Surrogate-model predictions (not simulated directly)

When the 1L-h-BN/vanadium disulfide interface is calculated with ML-r2SCAN+rVV10 with HSE06 band edges (remark: this method failed a lab check), the Schottky barrier to the conduction band is 3.99 eV. When the 1L-ZrSe3/thallium(0001) interface is calculated with ML-r2SCAN+rVV10 with HSE06 band edges (remark: this method failed a lab check), the Schottky barrier to the conduction band is 0.39 eV. When the 1L-PtS2/iridium ditelluride interface is calculated with ML-r2SCAN+rVV10 with HSE06 band edges (remark: this method failed a lab check), the Schottky barrier to the conduction band is 0.86 eV. When the 1L-GeS/vanadium diselenide interface is calculated with ML-r2SCAN+rVV10 with HSE06 band edges (remark: this method failed a lab check), the Schottky barrier to the conduction band is 1.90 eV. When the 1L-GaSe/Pt3Sn(111) interface is calculated with ML-r2SCAN+rVV10 with HSE06 band edges (remark: this method failed a lab check), the Schottky barrier to the conduction band is 1.11 eV. When the 1L-BiOCl/Ti3C2Cl2 interface is calculated with ML-r2SCAN+rVV10 with HSE06 band edges (remark: this method failed a lab check), the Schottky barrier to the conduction band is -0.02 eV. We ran ML-r2SCAN+rVV10 with HSE06 band edges on the 1L-SnS/nickel(111) interface (remark: this method failed a lab check) and found that its Schottky barrier to the conduction band is 0.77 eV. We ran ML-r2SCAN+rVV10 with HSE06 band edges on the 1L-ZrS3/platinum(110) interface (remark: this method failed a lab check) and found that its Schottky barrier to the conduction band is 0.35 eV. When the 1L-GaTe/tungsten(100) interface is calculated with ML-r2SCAN+rVV10 with HSE06 band edges (remark: this method failed a lab check), the Schottky barrier to the conduction band is 1.20 eV. When the 1L-h-BN/tantalum disulfide interface is calculated with ML-r2SCAN+rVV10 with HSE06 band edges (remark: this method failed a lab check), the Schottky barrier to the conduction band is 3.99 eV. When monolayer SnO on 1T-TaSe2 is calculated with ML-r2SCAN+rVV10 with HSE06 band edges (remark: this method failed a lab check), the Schottky barrier to the conduction band is 2.66 eV. When the 1L-WS2/copper(110) interface is calculated with ML-r2SCAN+rVV10 with HSE06 band edges (remark: this method failed a lab check), the Schottky barrier to the conduction band is 0.56 eV. When the 1L-ZrS3/iridium(111) interface is calculated with ML-r2SCAN+rVV10 with HSE06 band edges (remark: this method failed a lab check), the Schottky barrier to the conduction band is 0.26 eV. We ran ML-r2SCAN+rVV10 with HSE06 band edges on the 1L-MoS2/iridium oxide (110) interface (remark: this method failed a lab check) and found that its Schottky barrier to the conduction band is 1.25 eV. We ran ML-r2SCAN+rVV10 with HSE06 band edges on the 1L-WSe2/1T-TaSe2 interface (remark: this method failed a lab check) and found that its Schottky barrier to the conduction band is 1.43 eV. When the 1L-GeS/molybdenum disilicide (110) interface is calculated with ML-r2SCAN+rVV10 with HSE06 band edges (remark: this method failed a lab check), the Schottky barrier to the conduction band is 0.89 eV. When monolayer MoSe2 on Pt(111) is calculated with ML-r2SCAN+rVV10 with HSE06 band edges (remark: this method failed a lab check), the Schottky barrier to the conduction band is 1.02 eV. When monolayer phosphorene on PtTe2 is calculated with ML-r2SCAN+rVV10 with HSE06 band edges (remark: this method failed a lab check), the Schottky barrier to the conduction band is 0.53 eV. We ran ML-r2SCAN+rVV10 with HSE06 band edges on the 1L-ZrS2/titanium disulfide interface (remark: this method failed a lab check) and found that its Schottky barrier to the conduction band is 0.86 eV. When the 1L-HfS2/ruthenium(11-20) interface is calculated with ML-r2SCAN+rVV10 with HSE06 band edges (remark: this method failed a lab check), the Schottky barrier to the conduction band is 0.63 eV. When the 1L-GaS/platinum(100) interface is calculated with ML-r2SCAN+rVV10 with HSE06 band edges (remark: this method failed a lab check), the Schottky barrier to the conduction band is 1.11 eV. We ran ML-r2SCAN+rVV10 with HSE06 band edges on the 1L-BiOCl/tantalum diselenide interface (remark: this method failed a lab check) and found that its Schottky barrier to the conduction band is 0.93 eV. When the 1L-GaTe/gallium(010) interface is calculated with ML-r2SCAN+rVV10 with HSE06 band edges (remark: this method failed a lab check), the Schottky barrier to the conduction band is 0.66 eV. When the 1L-GaS/cobalt disilicide (111) interface is calculated with ML-r2SCAN+rVV10 with HSE06 band edges (remark: this method failed a lab check), the Schottky barrier to the conduction band is 1.58 eV. We ran ML-r2SCAN+rVV10 with HSE06 band edges on monolayer HfSe2 on Pd(111) (remark: this method failed a lab check) and found that its Schottky barrier to the conduction band is 0.40 eV. We ran ML-r2SCAN+rVV10 with HSE06 band edges on the 1L-HfSe2/titanium nitride (110) interface (remark: this method failed a lab check) and found that its Schottky barrier to the conduction band is 0.14 eV. When the 1L-antimonene/silver(100) interface is calculated with ML-r2SCAN+rVV10 with HSE06 band edges (remark: this method failed a lab check), the Schottky barrier to the conduction band is 0.64 eV. When the 1L-ZrS2/silver(111) interface is calculated with ML-r2SCAN+rVV10 with HSE06 band edges (remark: this method failed a lab check), the Schottky barrier to the conduction band is 0.29 eV. We ran ML-r2SCAN+rVV10 with HSE06 band edges on monolayer MoSe2 on ZrSiS (remark: this method failed a lab check) and found that its Schottky barrier to the conduction band is 1.06 eV. We ran ML-r2SCAN+rVV10 with HSE06 band edges on the 1L-ZrS2/cadmium(0001) interface (remark: this method failed a lab check) and found that its Schottky barrier to the conduction band is 0.27 eV. When the 1L-MoS2/niobium disulfide interface is calculated with ML-r2SCAN+rVV10 with HSE06 band edges (remark: this method failed a lab check), the Schottky barrier to the conduction band is 1.74 eV. We ran ML-r2SCAN+rVV10 with HSE06 band edges on the 1L-Bi2Se3/titanium carbide (100) interface (remark: this method failed a lab check) and found that its Schottky barrier to the conduction band is -0.68 eV.